Machine-learning estimates, not calculations

estimated r2SCAN+rVV10 gives tetragonal Hf$_{2}$Si(001) on an orthorhombic Ta$_{5}$B$_{6}$(010) substrate a work of separation of 5.33 J m⁻².
estimated r2SCAN+rVV10 predicts that hexagonal Ti$_{5}$Si$_{3}$(10$\bar{1}$0) on a cubic Nb$_{3}$Au(110) substrate has a work of separation of 4.77 J m⁻².
estimated r2SCAN+rVV10 gives monoclinic NbTe$_{2}$(20$\bar{1}$) on a rhombohedral BiI$_{3}$(0001) substrate (remark: this method failed a lab check: work of separation) a work of separation of 0.22 J m⁻².
estimated r2SCAN+rVV10 gives cubic Mo$_{3}$Ge(100) on a tetragonal YB$_{4}$(001) substrate a work of separation of 4.47 J m⁻².
estimated r2SCAN+rVV10 predicts that tetragonal TaRu(101) on a cubic LuMg(100) substrate has a work of separation of 3.22 J m⁻².
estimated r2SCAN+rVV10 predicts that Fm-3m Pt(100) on I41md NbAs(001) has a work of separation of 5.59 J m⁻².
estimated r2SCAN+rVV10 predicts that cubic V(100) on a cubic FeNi$_{3}$(110) substrate has a work of separation of 4.75 J m⁻².
estimated r2SCAN+rVV10 gives cubic InSb(110) on a monoclinic HfS$_{3}$(001) substrate a work of separation of 0.22 J m⁻².
estimated r2SCAN+rVV10 gives tetragonal Ga$_{2}$AsP(100) [zincblende (110)] on an orthorhombic PrScO$_{3}$(100) substrate a work of separation of 1.41 J m⁻².
estimated r2SCAN+rVV10 predicts that Pnma SrRuO3(010) on Cmcm Hf3AlN(001) has a work of separation of 4.91 J m⁻².
estimated r2SCAN+rVV10 gives monoclinic Sr$_{2}$Ru$_{3}$O$_{10}$(100) on a hexagonal Cr$_{2}$AlC(10$\bar{1}$0) substrate a work of separation of 2.49 J m⁻².
estimated r2SCAN+rVV10 predicts that tetragonal Ti$_{5}$Te$_{4}$(110) on a cubic Cu(110) substrate has a work of separation of 1.52 J m⁻².
estimated r2SCAN+rVV10 gives monoclinic CuAl(001) on a rhombohedral Ba$_{2}$NF(10$\bar{1}$4) substrate (remark: this method failed a lab check: work of separation) a work of separation of 1.39 J m⁻².
estimated r2SCAN+rVV10 gives cubic Au(111) on an orthorhombic V$_{6}$Si$_{5}$(110) substrate a work of separation of 2.77 J m⁻².
estimated r2SCAN+rVV10 gives cubic PrCd(100) on a cubic LaMg(100) substrate a work of separation of 2 J m⁻².
estimated r2SCAN+rVV10 predicts that orthorhombic GeS(100) on a monoclinic CaGa$_{4}$O$_{7}$(20$\bar{1}$) substrate has a work of separation of 1.03 J m⁻².
estimated r2SCAN+rVV10 gives cubic Ta(100) on an orthorhombic ZnSiN$_{2}$(010) substrate (remark: this method failed a lab check: work of separation) a work of separation of 3.14 J m⁻².
estimated r2SCAN+rVV10 gives cubic ZrN(100) on a cubic Cu$_{15}$Si$_{4}$(110) substrate a work of separation of 2.37 J m⁻².
estimated r2SCAN+rVV10 gives TaN(11$\bar{2}$0) [P$\bar{6}$2m] on a monoclinic Pt$_{3}$Si(110) substrate a work of separation of 2.37 J m⁻².
estimated r2SCAN+rVV10 predicts that hexagonal Pt$_{2}$Ge(11$\bar{2}$1) on a tetragonal In(101) substrate has a work of separation of 2.12 J m⁻².
estimated r2SCAN+rVV10 predicts that cubic Al(111) on a tetragonal VNi$_{3}$(101) substrate has a work of separation of 4.28 J m⁻².
estimated r2SCAN+rVV10 gives Immm Sr2PdO3(101) on R-3 TiNb3O6(10-11) a work of separation of 1.2 J m⁻².
estimated r2SCAN+rVV10 gives cubic ZrCoBi(110) on a monoclinic HfS$_{3}$(001) substrate a work of separation of 1.26 J m⁻².
estimated r2SCAN+rVV10 gives Cr(110) on SrHfO3(001) (orthorhombic perovskite structure) (remark: this method failed a lab check: a work of adhesion's change between two substrates) a work of separation of 2.11 J m⁻².
estimated r2SCAN+rVV10 predicts that cubic Fe$_{3}$Al(110) on a tetragonal SnO$_{2}$(110) substrate (remark: this method failed a lab check: work of separation) has a work of separation of 2.39 J m⁻².
estimated r2SCAN+rVV10 predicts that cubic Pd$_{13}$Te$_{3}$(100) on a cubic TiW(100) [bcc (100)] substrate has a work of separation of 5.25 J m⁻².
estimated r2SCAN+rVV10 gives Pm-3m FeCo(110) on R-3m CaGa2As2(11-20) (remark: this method failed a lab check: work of separation) a work of separation of 2.39 J m⁻².
estimated r2SCAN+rVV10 predicts that Fm-3m NiSi2(111) on I4/m Hf5Te4(110) has a work of separation of 1.36 J m⁻².
estimated r2SCAN+rVV10 predicts that cubic InTe(100) on an orthorhombic IrSi(011) substrate has a work of separation of 1.35 J m⁻².
estimated r2SCAN+rVV10 predicts that Pd(111) on a La$_{2}$SiO$_{5}$($\bar{1}$01) substrate (remark: this method failed a lab check: a work of adhesion's change between two substrates) has a work of separation of 1.22 J m⁻².
estimated r2SCAN+rVV10 gives orthorhombic TiGe$_{2}$(001) on a cubic LaNi$_{2}$(111) substrate a work of separation of 2.81 J m⁻².
estimated r2SCAN+rVV10 gives cubic LaRh$_{2}$(100) on a cubic PrMg$_{2}$(100) substrate a work of separation of 2.86 J m⁻².